Within ML-r²SCAN+rVV10 with HSE06 band edges, the Al₃Sc (111)/X1 oxyorthosilicate-structured La₂SiO₅ (1̄01) interface is found to have an n-SBH of 2.14 eV.